# Output of a DFT surrogate for possibly hypothetical materials

We ran ML-HSE06 on YMg<sub>5</sub>Mn<sub>4</sub>V<sub>6</sub>O<sub>20</sub> (Imm2, no. 44) and found that its estimated energy gap is 2.22 eV.
When Sb<sub>16</sub>Se<sub>17</sub> (P2, no. 3) is calculated with ML-HSE06+D3, the estimated energy gap is 0.45 eV.
When Gd3Si2O8Cl (C2/c) is calculated with ML-HSE06, the estimated energy gap is 6.50 eV.
We ran ML-HSE06 on C<sub>9</sub>H<sub>16</sub>ClCuNO<sub>8</sub> (P-1, no. 2) and found that its estimated energy gap is 3.81 eV.
When CsMg(NH)(NH<sub>2</sub>) (Pnma, no. 62) is calculated with ML-HSE06, the estimated energy gap is 3.13 eV.
We ran ML-HSE06 on Ba2RhZnN (P4/mmm) and found that its estimated energy gap is 0.00 eV.
We ran ML-HSE06 on GaTi3O8 (P-1) and found that its estimated energy gap is 1.86 eV.
When the cesium molybdenum technetium oxide Cs<sub>3</sub>MoTcO<sub>8</sub> (P2<sub>1</sub>/c, no. 14) is calculated with ML-HSE06, the estimated energy gap is 4.12 eV.
We ran ML-HSE06 on ordered Hg<sub>0.8</sub>Zn<sub>0.2</sub>Se (R3m, no. 160) and found that its estimated energy gap is 0.12 eV.
We ran ML-HSE06 on MnTa2Se6 (C2/m) and found that its estimated energy gap is 0.00 eV.
When the strontium beryllium bromide SrBeBr<sub>4</sub> (I4<sub>1</sub>/a, no. 88) is calculated with ML-GW (G₀W₀@r2SCAN), the estimated energy gap is 7.22 eV.
We ran ML-HSE06 on the calcium platinum rhenium oxide Ca<sub>2</sub>PtReO<sub>6</sub> (Fm-3m, no. 225) and found that its estimated energy gap is 0.72 eV.
When the palladium bismuth oxide Pd<sub>2</sub>BiO<sub>4</sub> (Fd-3m, no. 227) is calculated with ML-HSE06, the estimated energy gap is 0.00 eV.
We ran ML-HSE06 on the iridium aluminum germanide Ir<sub>2</sub>AlGe<sub>2</sub> (Immm, no. 71) and found that its estimated energy gap is 0.00 eV.
When the lead chromium platinum oxide Pb<sub>2</sub>CrPtO<sub>6</sub> (C2/m, no. 12) is calculated with ML-HSE06, the estimated energy gap is 0.69 eV.
When Ba3SrZr4O11Te (P4/nmm) is calculated with ML-HSE06, the estimated energy gap is 2.63 eV.